Properties predicted by machine learning for materials that may not exist (not calculations).

Task: estimate the ML-DFT (r2SCAN) result for LaPtGa₆ [P4/mmm, No. 123].
Answer: interband ε2 (0.75 eV) 51